Neural-network predictions for possibly hypothetical materials:

We ran ML-DFT-r2SCAN on La2Ir3In2 [C2/m] and found that its daylight through a 10 nm film is 25.4 %. We ran ML-DFT-r2SCAN on ZnRh<sub>4</sub>Cd<sub>3</sub> [#51] and found that its daylight through a 10 nm film is 30.0 %.